Estimates, from a fitted model

# ML-estimated band gap [eV]; ML-estimated melting point [K]; ML-estimated formation enthalpy per atom [eV/atom]
Co0.85Li0.15O3 | 1.98 564 -0.67
CrCu2O5 | 1.43 1067 -1.23
YCuFSe | 2.43 1489 -2.29
Eu0.97Fe0.03O | 1.09 2285 -3.13
Sm0.95Gd0.05PO4 | 7.83 1783 -3.41
Mg2Nb3Se6 | 0.81 1698 -1.14
Ba2CuSO6 | 2.82 1440 -2.33
Sn0.28Te0.51Pb0.49S0.72 | 0.75 952 -0.41
KF2 (Pbca) | 3.44 559 -2.00
CsIn0.36W1.64O6 | 3.54 1287 -2.26
Cd2Mg8Na3Se16Yb3 | 2.08 1451 -1.50
BaCuHSe | 2.35 1107 -0.99
Mo2O3Se | 1.44 1604 -1.71
Li0.9Sr0.25Ge1.75Ga0.1N3 | 3.58 1574 -0.58
Cs3Nb9W0.08Te3.92O32 | 3.34 1389 -2.38
O3Zn2 | 3.42 1331 -1.26